Machine-learning estimates, not calculations

cubic TiRu(110) with a monoclinic CuAl(11-2) overlayer was studied in ML-estimated r2SCAN+rVV10, where its work of separation equals 3.87 J/m².
Within ML-estimated r2SCAN+rVV10, Cmcm ScGe(111) on Pm-3m MgAu(110) is found to have a work of separation of 1.68 J/m².
rhombohedral KNdTe2(10-11) with a fcc Cu(111) overlayer was studied in ML-estimated r2SCAN+rVV10 (remark: this method failed a lab check: work of separation), where its work of separation equals 0.79 J/m².
Within ML-estimated r2SCAN+rVV10, the interface between RuAl(110) and CaCO3(10−14) (remark: this method failed a lab check: a work of adhesion's change between two substrates) is found to have a work of separation of 0.7 J/m².
orthorhombic K2Se3(110) with a cubic Na2S(110) overlayer was studied in ML-estimated r2SCAN+rVV10, where its work of separation equals 0.39 J/m².
Within ML-estimated r2SCAN+rVV10, Zr(0001) on N-ended Ti3AlN(111) (antiperovskite structure) (remark: this method has passed no lab check, and failed one on pairs that react) is found to have a work of separation of 4.08 J/m².
Within ML-estimated r2SCAN+rVV10, cubic MgAg(100) with a body-centered cubic V(100) overlayer is found to have a work of separation of 2.55 J/m².
Within ML-estimated r2SCAN+rVV10, orthorhombic Sb2S3(100) with an orthorhombic PrScO3(100) overlayer is found to have a work of separation of 0.69 J/m².
Within ML-estimated r2SCAN+rVV10, tetragonal LaOBr(001) with a face-centered cubic Au(111) overlayer (remark: this method failed a lab check: work of separation) is found to have a work of separation of 0.36 J/m².
Within ML-estimated r2SCAN+rVV10, the interface between CuAu(101) and OsO2(110) (remark: this method has passed no lab check, and failed one on pairs that react) is found to have a work of separation of 1.59 J/m².
orthorhombic perovskite NdRhO3(100) with a cubic Sc3InN(110) overlayer was studied in ML-estimated r2SCAN+rVV10 (remark: this method failed a lab check: work of separation), where its work of separation equals 4 J/m².
Within ML-estimated r2SCAN+rVV10, tetragonal Ba2HfS4(001) with a polar orthorhombic ZrO2(100) overlayer is found to have a work of separation of 0.99 J/m².
Within ML-estimated r2SCAN+rVV10, cubic NaF(100) with a t-ZrO2(001) overlayer is found to have a work of separation of 0.59 J/m².
tetragonal Pb2ZrTiO6(100) [perovskite (110)] with a cubic LaMg(110) overlayer was studied in ML-estimated r2SCAN+rVV10 (remark: this method failed a lab check: work of separation), where its work of separation equals 2.99 J/m².
rhombohedral KLaO2(0001) with a cubic Nb3Pt(111) overlayer was studied in ML-estimated r2SCAN+rVV10 (remark: this method failed a lab check: work of separation), where its work of separation equals 0.66 J/m².
Within ML-estimated r2SCAN+rVV10, the interface between Pd(111) and Al-terminated Ta2AlC(0001) (remark: this method has passed no lab check, and failed one on pairs that react) is found to have a work of separation of 4.9 J/m².
hexagonal Hf(10-10) with a cubic LaSb(100) overlayer was studied in ML-estimated r2SCAN+rVV10, where its work of separation equals 2.05 J/m².
tetragonal AlInAs2(112) [zincblende (110)] with a tetragonal AgYTe2(100) overlayer was studied in ML-estimated r2SCAN+rVV10, where its work of separation equals 0.41 J/m².
Within ML-estimated r2SCAN+rVV10, cubic ZrB12(100) with a cubic YbHg(100) overlayer is found to have a work of separation of 2.99 J/m².
tetragonal Cu2ZnSiTe4(001) with a proustite Ag3AsS3(11-20) overlayer was studied in ML-estimated r2SCAN+rVV10, where its work of separation equals 0.73 J/m².
Within ML-estimated r2SCAN+rVV10, orthorhombic P(010) with a cubic MgAu(111) overlayer (remark: this method failed a lab check: work of separation) is found to have a work of separation of 0.88 J/m².
orthorhombic YGe(001) with a tetragonal Mo2N(101) overlayer was studied in ML-estimated r2SCAN+rVV10, where its work of separation equals 3.12 J/m².
CuAu-type NbIr(101) with a TiSi2(001) (Fddd) overlayer was studied in ML-estimated r2SCAN+rVV10, where its work of separation equals 4.58 J/m².
Within ML-estimated r2SCAN+rVV10, face-centered cubic Rh(110) with a face-centered cubic Au(100) overlayer is found to have a work of separation of 3.38 J/m².